Surrogate-model predictions

Within ML-r2SCAN+rVV10, Pt6Si5(001) [P2_1/m] on a RbHoSe2(0001) [R-3m] substrate (remark: this method failed a lab check: work of separation) is found to have a work of separation of 0.36 J/m².
MgAu(110) [Pm-3m] on a La2Pd2O5(100) [P4_2/m] substrate was studied in ML-r2SCAN+rVV10 (remark: this method failed a lab check: work of separation), where its work of separation equals 1.23 J/m².
Within ML-r2SCAN+rVV10, P6/mmm ZrB2(0001) on I4/mcm Ni2B(211) is found to have a work of separation of 5.09 J/m².
Within ML-r2SCAN+rVV10, P6/mmm YCu5(10-10) on Pm-3m TbZn(100) is found to have a work of separation of 2.84 J/m².
Within ML-r2SCAN+rVV10, Mo2N(001) [I4_1/amd] on a Pd(100) [Fm-3m] substrate is found to have a work of separation of 3.83 J/m².
Within ML-r2SCAN+rVV10, YbPd(111) [Pm-3m] on a Co(110) [Fm-3m] substrate is found to have a work of separation of 2.71 J/m².
Within ML-r2SCAN+rVV10, ZrSiS(001) [P4/nmm] on a ScGe(001) [Cmcm] substrate is found to have a work of separation of 1.02 J/m².
Within ML-r2SCAN+rVV10, Ti3Al(0001) [P6_3/mmc] on a NbN(10-10) [P-6m2] substrate is found to have a work of separation of 4.06 J/m².
Within ML-r2SCAN+rVV10, Ge(100) [Fd-3m] on a SnO(001) [P4/nmm] substrate is found to have a work of separation of 0.66 J/m².
Ti2GaN(0001) [P6_3/mmc] on a SrSn(111) [Cmcm] substrate was studied in ML-r2SCAN+rVV10, where its work of separation equals 2.44 J/m².
Within ML-r2SCAN+rVV10, Zr2InN(0001) [P6_3/mmc] on a CuTe(001) [Pmmn] substrate is found to have a work of separation of 2.39 J/m².
Within ML-r2SCAN+rVV10, ThRh3(100) [Pm-3m] on a Co(100) [Fm-3m] substrate is found to have a work of separation of 4.7 J/m².
Within ML-r2SCAN+rVV10, Pmmn TaNi3(001) on Fm-3m Mg2Si(110) (remark: this method failed a lab check: work of separation) is found to have a work of separation of 2.95 J/m².
Within ML-r2SCAN+rVV10, Ra(110) [Im-3m] on a TiRu(100) [Pm-3m] substrate is found to have a work of separation of 2 J/m².
Within ML-r2SCAN+rVV10, Ba2ZnSb2(010) [Ibam] on a HfO2(001) [P4_2/nmc] substrate is found to have a work of separation of 0.85 J/m².
Within ML-r2SCAN+rVV10, P42/mnm CrO2(110) on C2/m Hf2Te(100) is found to have a work of separation of 2.97 J/m².